Formula & Theory & Remark & Conduction band offset (β-Al$_{0.25}$In$_{0.25}$Ga$_{1.5}$O$_{3}$ relative to β-Al$_{0.5}$In$_{0.5}$GaO$_{3}$) [eV] \\
\hline
β-Al$_{0.5}$In$_{0.5}$GaO$_{3}$/β-Al$_{0.25}$In$_{0.25}$Ga$_{1.5}$O$_{3}$ (substrate: β-Ga$_{2}$O$_{3}$($\bar{2}$01)) & an ML model of a dielectric-dependent hybrid with spin–orbit coupling & this method failed a lab check & 0.0 \\